Task: estimate the ML-r2SCAN+rVV10 result for K2TlScBr6 [R3].
Answer: ΔEf -1.7 eV per atom